RaFe$_3$(ThO$_3$)$_4$ in P6$_3$/mmc by ML-r2SCAN+U → m$_e$* 2.33 m_e
C$_2$H$_4$CdCl$_2$N$_4$ in P2$_1$/c by ML-r2SCAN+rVV10 → m$_e$* 1.24 m_e
Ba4GeBr4 in C2/m by ML-r2SCAN+rVV10 → m$_e$* 0.52 m_e
AgBi(SO$_4$)$_2$ in R$\bar{3}$ by ML-r2SCAN → m$_e$* 0.78 m_e